Estimates, from a fitted model

Columns: ML-estimated formation enthalpy [eV/atom]; ML-estimated melting temperature [kelvin]; ML-estimated Vickers hardness [GPa]
Re$_2$Ga (P6$_3$/mmc): -0.08 2164 7.1
KLi$_2$: 0.01 412 0.15
Tb2Te3: -1.60 1797 2.1
Er$_2$Tl: -0.43 1626 1.5
Ti$_2$Te: -0.62 1870 3.8
Yb3BrCl14: -1.67 521 0.8
P$_2$Ge$_3$: -0.10 888 4.0
Cs$_2$La$_3$In$_2$I$_{17}$: -1.39 763 0.77